Ag2SiSeS2 (space group Imm2) was studied in ML-r2SCAN, where its electron polaron effective mass equals 0.219 m₀. Within ML-r2SCAN, InCu2Hf (space group I4/mmm) is found to have a localized surface plasmon resonance quality factor −ε_1/ε_2 at 633 nm of 0.04. Within ML-r2SCAN+rVV10, Te11H15Br6NO3 (space group P21) is found to have a ΔE(VB1–VB2) of 0.011 eV. Within ML-r2SCAN+rVV10 and r2SCAN, Ca2O2F2 (space group C2/m) is found to have an effective LO phonon energy ħω_LO of 59.1 meV. the MoB(112)/Nb(110) interface was studied in ML-r2SCAN+rVV10 (remark: this method failed a lab check), where its contact angle (CA) equals 19 deg. AlCa4Sc5 (space group P4/mmm) was studied in ML-r2SCAN, where its B/G equals 1.64. Within ML-r2SCAN+rVV10 with HSE06 band edges, t-HfO2(001) with a defect chalcopyrite ZnIn2Se4(100) overlayer is found to have a conduction-band edge of ZnIn2Se4 above that of HfO2 of -1.91 eV. Within ML-r2SCAN, NbY2AgO6 (space group P21/c) (evaluated at temperature T = 300 K) is found to have a lattice thermal conductivity at a grain size of 100 nm of 1.67 W/(m·K). SnRb12Se3O17 (space group R-3m) was studied in ML-r2SCAN+U, of the electrons alone, at long wavelengths, where its optical refractive index equals 1.640. PdCdAl7Na (space group Cmcm) was studied in ML-r2SCAN, where its g(E_F) equals 0.298 per eV per atom. Within ML-r2SCAN, ordered BiSb1.5P1.5 (space group C2/m) is found to have a R(650 nm) of 62.9 %. cubic ScPd3(111) deposited on trigonal AlPO4(10-10) was studied in ML-r2SCAN+rVV10 with HSE06 band edges (remark: this method failed a lab check), where its p-SBH equals 5.87 eV.